Estimates, from a fitted model

For each compound: ML-estimated thermal conductivity [W/(cm K)]; ML-estimated bulk modulus [gigapascals]; ML-estimated Debye temperature Θ_D [K]
HgNb4S8 (P63/mmc, no. 194) is 0.020 66 263
Mg1.79Tm0.001Mo0.209O4 is 0.051 104 616
TaAlCuO is 0.14 204 372
SrSiP2 is 0.056 61 330
KYb2Cl7 is 0.010 22.2 185
P3H3N2 is 0.065 15.9 338
ZrBr4 (zirconium tetrabromide) is 0.009 10.6 127
Sr3N2 is 0.024 61 292
W0.75Mo0.25O3 is 0.049 91 374
CsBiSeCl2 is 0.0045 22.2 151
Yb2Sn5O13 is 0.060 171 449
Ge2Pd (Fddd, no. 70) is 0.23 119 267
Sr4ErNd3O10 is 0.012 107 381
Lu2GeO5 is 0.042 108 368
BaMgH4SO7 is 0.014 46.9 407
KSn2N3 is 0.13 102 394
Mg0.26Fe1.74GeO4 is 0.037 159 500
RbAg5Te3 is 0.0019 34.6 136
Rb5ScCl8 is 0.008 16.6 185
Be0.14Zn0.86Se is 0.047 69 284
BaSeO2 is 0.019 47.2 248
Zr0.65Ti0.35CoSb is 0.12 132 395
AsRhZr is 0.062 175 374
CrP4In2 is 0.038 61 283